Estimates from a network trained on simulations:

Formula & Symmetry & Case & Theory & Remark & Result \\
\hline
amorphous hafnium tungsten silicon oxide (W/(Hf+W+Si) = 0.11, Si/(Hf+W+Si) = 0.09) & - & - & ML-r2SCAN+rVV10 & a learned potential made the glass & formation energy -3.4 eV/atom \\
two-layer BiOI & - & - & ML-r2SCAN+rVV10 & this method failed a lab check & work of separation 0.27 J/m² \\
LaSiYOx glass (La:Si:Y = 48:48:4) & - & - & ML-r2SCAN & a learned potential made the glass & formation energy -3.4 eV/atom \\
YScCSe (11$\bar{2}$2) & P6$_3$mc & - & ML-r2SCAN & - & adsorption energy of CO by r2SCAN -2.2 eV \\
Al0.0625Ga0.9375As0.6875P0.3125/Zn0.1875Mg0.8125S on AlAs0.8125Sb0.1875(001) & - & - & ML-HSE06 with spin–orbit coupling & this method failed a lab check & hole barrier from the first layer into the second 2.2 eV \\
KBa$_3$O$_2$ (1 1 0) & P1 & - & ML-r2SCAN+rVV10 & - & work function 2.2 eV \\
stack with a mixed oxide of beryllium (50%) and vanadium (50%) between amorphous SiO$_2$ and amorphous HfO$_2$ at a coverage of 10.9×10¹⁴ cations/cm² & - & - & ML-r2SCAN & a learned potential made the glass; this method failed a lab check; the HfO2 is largely crystalline & threshold shift -0.01 V \\
CaHg3Te4 & P-43m & - & ML-r2SCAN+rVV10 & - & shear modulus 8 GPa \\
TiIrPdCu & F$\bar{4}$3m & - & ML-r2SCAN & - & plasma frequency 3.4 eV \\
yttrium tantalate & P2/c & Ni$_{Y}$ & an ML model of the study of a defect (r2SCAN, against HSE06's band edges, with one trapped carrier's self-interaction removed) & further charges may be stable & defect's formation energy in mid-gap, under the growth that favours it 0.9 eV \\
RaVSi$_2$O$_7$ & I4/mmm & - & ML-r2SCAN+U & - & formation energy -3.0 eV per atom \\
CuNbO$_3$ (1 1 0) & C2/m & - & ML-r2SCAN & - & ionization potential 5.9 eV \\
NiSnTe$_3$Se$_4$ & P2$_1$3 & - & ML-r2SCAN+rVV10 & without LO-TO splitting & highest zone-center phonon frequency 221 cm⁻¹ \\
AgTiTaO5 & P21/m & - & ML-r2SCAN & - & estimated band gap 2.5 eV \\
Li$_{18}$Ca$_9$Bi$_3$Sb$_4$Pd$_8$Pb$_6$ & Immm & - & ML-r2SCAN & - & plasma frequency 2.5 eV \\
GaN (10$\bar{1}$0)/NbIr$_3$ interface & - & - & ML-r2SCAN & - & interface energy 2.3 J/m² \\
CoAu & I41/amd & - & ML-r2SCAN & - & resistivity at 300 K 7 μΩ cm \\
BaCa2Te3 & Immm & at 300 K & ML-r2SCAN+rVV10 & - & isotopically pure lattice thermal conductivity 4 W/(m K) \\
Ba$_4$PbCu$_3$O$_9$ & P$\bar{3}$1m & - & ML-r2SCAN & - & plasma frequency 1.3 eV \\
interface of GeSn (Sn fraction 0.125) with ZnSeTe (Te fraction 0.75), (110) orientation, at the in-plane lattice constant of GaAs & - & - & ML-HSE06 with spin–orbit coupling & this method failed a lab check & electron barrier from the first layer into the second 0.6 eV \\
silver & P6$_3$/mmc & Zn at infinite dilution & ML-r2SCAN & - & heat of solution from its element -0.1 eV \\
BaCdF4 & Cmc21 & - & ML-r2SCAN+U and HSE06 & - & static dielectric constant 11 \\
film of tetragonal YSi$_2$ (001) on orthorhombic SrZrO$_3$ (010) & - & - & ML-r2SCAN+rVV10 with HSE06 band edges & this method failed a lab check & electron barrier 1.6 eV \\
BaCu$_2$GeS$_4$ & P3$_2$21 & - & ML-HSE06 & - & estimated band gap 2.4 eV \\